Rough figures, taken from calculations and perturbed at random

Within approximate DFT-HSE06, a nearest-neighbor Va<sub>Ga</sub>–C<sub>As</sub> pair in GaAs (remark: C_As–v_Ga can rearrange into a lower defect; v_Ga can rearrange into a lower defect) is found to have a pair binding energy (positive means attraction) for C<sub>As</sub> (q = -1) + Va<sub>Ga</sub> (q = -1) -> (C<sub>As</sub>-Va<sub>Ga</sub>) (q = -2) of -0.22 eV.
A nearest-neighbor Ta<sub>Hf</sub>–Sr<sub>Hf</sub> pair in m-HfO<sub>2</sub> was studied in approximate DFT-HSE06 (remark: the host may rearrange around Sr_Hf–Ta_Hf(+1); the host may rearrange around Sr_Hf(0)), where its pair binding energy (positive means attraction) for Sr<sub>Hf</sub> (q = 0) + Ta<sub>Hf</sub> (q = +1) -> (Sr<sub>Hf</sub>-Ta<sub>Hf</sub>) (q = +1) equals -0.14 eV.
A nearest-neighbor Ti<sub>Hf</sub>–Al<sub>Hf</sub> pair in monoclinic ordered Hf<sub>0.5</sub>Zr<sub>0.5</sub>O<sub>2</sub> (Pc) (atomically ordered alloy) was studied in approximate DFT-HSE06 (remark: Al_Hf–Ti_Hf(+1) can rearrange into a lower defect; Al_Hf–Ti_Hf can rearrange into a lower defect; the host may rearrange around Al_Hf–Ti_Hf(+1)), where its pair binding energy (positive means attraction) for Al<sub>Hf</sub> (q = 0) + Ti<sub>Hf</sub> (q = +1) -> (Al<sub>Hf</sub>-Ti<sub>Hf</sub>) (q = +1) equals 0.73 eV.
A nearest-neighbor C<sub>i</sub>–B<sub>C</sub> pair in 4H-SiC (P6<sub>3</sub>mc) was studied in approximate DFT-HSE06, where its pair binding energy (positive means attraction) for B<sub>C</sub> (q = -1) + C<sub>i</sub> (q = 0) -> (B<sub>C</sub>-C<sub>i</sub>) (q = -1) equals 1.05 eV.